These calculated values have been blurred a little, so none is exact.

For phosphorus in gold at 450 K, the grain boundary segregation energy for the lowest-energy site expected from approximate DFT-r2SCAN is -0.7 eV.
Entry for F in Ni at 700 K: approximate DFT-r2SCAN grain boundary segregation energy for the lowest-energy site = about -1.47 eV.
Result for phosphorus in silver at 550 K, approximate DFT-r2SCAN level, grain boundary segregation energy for the lowest-energy site: about -1.18 eV.
For nickel in silver at 800 K, we find the approximate DFT-r2SCAN grain boundary segregation energy for the lowest-energy site to be about -0.3 eV.
This section concerns zinc in palladium at 900 K, whose grain boundary segregation energy for the lowest-energy site in approximate DFT-r2SCAN is about -0.26 eV.
For the grain boundary segregation energy for the lowest-energy site for scandium in rhodium at 450 K, the approximate DFT-r2SCAN value is -0.81 eV.
The approximate DFT-r2SCAN data give the grain boundary segregation energy for the lowest-energy site for S in Cu at 800 K as about -1.19 eV.
Q: What is the approximate DFT-r2SCAN grain boundary segregation energy for the lowest-energy site for B in Mo at 600 K? A: about -3.9 eV.
What does approximate DFT-r2SCAN give for the grain boundary segregation energy for the lowest-energy site of magnesium in titanium at 900 K? about -0.33 eV.
What does approximate DFT-r2SCAN give for the grain boundary segregation energy for the lowest-energy site of chromium in platinum at 900 K? -0.1 eV.
Our approximate DFT-r2SCAN estimate of the grain boundary segregation energy for the lowest-energy site for germanium in tantalum at 650 K is -2.0 eV.
For the grain boundary segregation energy for the lowest-energy site for K in Pt at 800 K, the approximate DFT-r2SCAN value is about -2.54 eV.
In the case of iodine in palladium at 600 K, the grain boundary segregation energy for the lowest-energy site from approximate DFT-r2SCAN is about -1.2 eV.
With approximate DFT-r2SCAN, the grain boundary segregation energy for the lowest-energy site for zirconium in ruthenium at 850 K is -0.63 eV.
Using approximate DFT-r2SCAN, we find that the grain boundary segregation energy for the lowest-energy site for nickel in aluminum at 500 K is about -0.99 eV.
Applied to W in Ni at 700 K, approximate DFT-r2SCAN gives the grain boundary segregation energy for the lowest-energy site as -0.30 eV.
